In2MgTm2Ca2SrO10 (space group Pc); ML-r²SCAN, quasi-harmonic to first order; mean linear thermal expansion coefficient at room temperature from r2SCAN 9.9 ppm/°C
Mg2BN2Cl (space group C2/c); ML-r²SCAN+D4; E_form -1.38 eV/atom